orthorhombic AuFe3B2 [Fmm2]; ML-r²SCAN; elastic modulus c12: 148 GPa
triclinic W3RbCsO10 [P-1], (10-3) facet, from the bulk band edges; ML-r²SCAN; electron affinity χ: 3.00 eV
GeAs2Sc6 [Immm]; ML-r²SCAN; visible light transmittance of a 10 nm film: 37.3 %
cubic BiLiRb2F6 [Fm-3m]; ML-r²SCAN + spin-orbit coupling; energy separation of the spin-split conduction bands: 0.0 meV
rhombohedral W3V2NpErO15 [R3m]; ML-r²SCAN+U and HSE06; magnitude of the hydrostatic piezoelectric strain constant: 0.98 pC/N
tetragonal MnIn5Y4 [P4/mmm]; ML-r²SCAN; interband contribution to ε_2 at 0.75 eV: 38.8
monoclinic VGd2O5 [Cm]; ML-r²SCAN+U; maximum phonon frequency: 867 cm⁻¹
orthorhombic Al4PdNiSr2 [Amm2]; ML-r²SCAN; interband contribution to ε_2 at 0.75 eV: 42.2
rhombohedral LuRbS2 [R-3m], Rb_S center; ML-HSE (remark: further charges may be stable); (0/+1) donor level below the conduction band: 0.25 eV
monoclinic Na4CsBr5 [C2/m]; ML-r²SCAN+rVV10 shifted to the HSE06 gap; Abbe number V_d: 37.1
rhombohedral MgCN2 [R-3m]; ML-r²SCAN; effective mass of holes in the a–b plane: 1.80 m₀
monoclinic C6H6NiN2O4 [C2/c]; ML-r²SCAN+rVV10; CB1–CB2 separation within the CBM spin channel: 0.01 eV
orthorhombic Co6In3ZnAl2Ti5 [Immm]; ML-r²SCAN; magnon energy bandwidth: 357 meV
monoclinic Al4Y2Ba6O15 [C2]; ML-r²SCAN; average phonon wavenumber: 323 cm⁻¹
orthorhombic Zr2Sb2Cu3 [Cmcm]; ML-r²SCAN; interband contribution to ε_2 at 1.5 eV: 24.0
YVO4 [I41/amd], (100) surface, from the bulk band edges; ML-r²SCAN; electron affinity χ: 4.57 eV
Ni(TlF4)F [C2/c]; ML-r²SCAN+U; energy separation to the next valence band of the same spin: 0.063 eV
tetragonal Pt2TaTi3 [P4/mmm]; ML-r²SCAN; elastic modulus c44: 81.2 GPa
Ba2As3 [Imma]; ML-r²SCAN; interband contribution to ε_2 at 1 eV: 9.0
hexagonal MnCr47C48 [P-62m]; ML-DFT-LDA; magnetic moment: 0.001 μ_B/atom
Nd3Sc5O12 [Ia-3d]; ML-DD-r²SCANH with spin-orbit coupling (remark: 4f levels left out); excess of the smallest direct bandgap over the fundamental bandgap at the DD-r2SCANH level: 0.000 eV
Sc(0001) on Nb2O5(100) (B-type pentoxide structure); ML-r²SCAN+rVV10; vertical distance across the interface: 0.94 Å
Mn2ScRh4Ge3 [P-4m2]; ML-r²SCAN; B/G: 2.94
monoclinic Ag2Tl2Te3O11 [P2/m]; ML-r²SCAN; E-modulus: 95 GPa
tetragonal MnRa2O4 [I4/mmm], neutral v_O center; ML-r²SCAN; change in net spin moment caused by a single vacancy: 0.101 Bohr magnetons
tetragonal YHAl3 [I4mm]; ML-r²SCAN; DOS at the Fermi level: 0.273 per eV per atom
RuSc3Ga4 [P4/mmm]; ML-r²SCAN; D(E_F): 0.396 per eV per atom
tetragonal Cs2PoCl6 [P-4m2], (211) facet, from the bulk band edges; ML-HSE; electron affinity χ: 3.48 eV
InAl3N4 [Cm], Sn on In's site; ML-r²SCAN with HSE06 band edges (remark: further charges may be stable); (0/+1) donor level below the conduction band: 0.07 eV
triclinic Ga3Tl4MnTe3Se9 [P1]; ML-r²SCAN+rVV10; saturation magnetization: 0.068 T
monoclinic FeZrP2 [P21/m]; ML-r²SCAN; largest atomic magnetic moment: 1.79 Bohr magnetons
Al3Ga4Fe2Te3 [P2/m]; ML-r²SCAN; imaginary part of the relative permittivity at 633 nm: 16.5